1. In3Ga26Bi3Ir3Au4 (F-43m, cubic): ML-r2SCAN universal anisotropy index 0.16
2. SiCoNiIn (F-43m, cubic): ML-r2SCAN universal anisotropy index 0.6